These calculated values have been blurred a little, so none is exact

Formula  Symmetry  System  Theory  Remark  Result
β-Si3N4  P63/m  O interstitial beside a Si vacancy  approximate HSE06  v_Si–O_i(-2) can rearrange into a lower defect; v_Si–O_i can rearrange into a lower defect  ε(-2/-3) above the valence band maximum 3.49 eV
α-quartz SiO2  P3221  Sn in place of one Si atom  approximate HSE06  -  ε(0/-1) referenced to the valence band edge 6.27 eV
beta-Ga2O3  C2/m  Ge occupying one Ga site immediately neighbouring the Fe-on-Ga substitution  approximate HSE06  -  defect-pair binding energy for Fe_Ga(+1) + Ge_Ga(+1) → Fe_Ga–Ge_Ga(+2) 0.09 eV
monoclinic ZrO2  -  complex of Y on the Zr site and an O vacancy  approximate HSE06  -  pair binding energy at total charge -1 0.35 eV
Si2N2O  Cmc21  vacancy left by a missing Si atom and a vacancy left by a missing N atom on neighbouring sites  approximate HSE06  v_N–v_Si(-1) can rearrange into a lower defect; v_N–v_Si can rearrange into a lower defect  thermodynamic charge transition level (0/-1) from the valence band 1.6 eV
AlN  P63mc  Ru_i with charge +1, wurtzite, unpaired electrons: 1  approximate r2SCAN  r2SCAN's barrier changed by +0.38 eV from the smaller supercell to the larger, so it may not be converged in the cell's size; The lowest form's or the saddle's largest moves, in the smaller cell and then in HSE06, add up to over 0.8 Å, so HSE06's value is less sure  activation energy for migration (within the (0 0 1) plane) 1.69 eV
La2O3  P-3m1  Zr substituting La and migrating via a La vacancy with charge -2, hexagonal  approximate r2SCAN  -  activation energy for migration (within the (0 0 1) plane) 1.86 eV
zinc-blende GaAs  -  Ga replacing an As atom paired with substitutional Se on the As sublattice  approximate HSE06  -  binding energy of the pair in charge state -1 0.22 eV
α-BeO  -  complex of a B atom occupying a Be site and the O vacancy  approximate HSE06  B_Be–v_O can rearrange into a lower defect  pair binding energy at total charge -1 1.18 eV
bulk 2H-MoS2  -  Re at a site normally held by Mo as a nearest neighbour of one H atom in an interstitial position  approximate HSE06  the donor level of Re_Mo is probably too deep  defect-pair binding energy for Re_Mo(+1) + H_i(+1) → Re_Mo–H_i(+2) -0.31 eV
hafnon (HfSiO4)  -  nearest-neighbour pair of the H_i defect and Al on the Si sublattice  approximate HSE06  -  equilibrium binding energy at the valence band's top 0.31 eV
HfO2  Pca21  substitutional Sr on the Hf site immediately neighbouring substitutional Ti on the Hf site  approximate HSE06  the host may rearrange around Sr_Hf–Ti_Hf(+1); the host may rearrange around Sr_Hf–Ti_Hf(0)  +1/0 ionization level above the VBM 1.03 eV
Hf0.5Zr0.5O2 in hafnia's polar orthorhombic form, with Hf and Zr in alternate (001) planes  -  La_Zr-Ti_Hf complex  approximate HSE06  -  thermodynamic charge transition level (-1/-2) from the valence band 3.93 eV
zinc-blende GaSb  -  single Si atom replacing Sb immediately neighbouring a vacant Ga site  approximate HSE06  Si_Sb–v_Ga can rearrange into a lower defect  -2/-3 thermodynamic level (from VBM) 1.01 eV
SnO2  P42/mnm  copper migration by the interstitial mechanism, rutile, charge +2, unpaired electrons: 1  approximate r2SCAN  -  migration enthalpy (along [0 0 1]) 0.35 eV
zinc-blende InP  F-43m  1NN complex of O occupying one P site with a single Sn atom replacing In  approximate HSE06  -  binding energy for all-neutral constituents 0.38 eV